formula, space group, case, method, result
(010) triclinic C16H12F3NO4 surface, #2, from the bulk band edges, ML-HSE06, ionization energy 6.09 eV
CaPdZn2Ge, Imm2, -, ML-r2SCAN, plasma frequency 5.64 eV